Machine-learning estimates, not calculations

Compound, System, Functional, Migration barrier [eV]
zincblende SZn, "migration of the Pt interstitial, q=+1", ML-estimated DFT-HSE06, 0.42
monoclinic O2Zr, "migration of the B interstitial, q=-1", ML-predicted DFT-r2SCAN, 1.67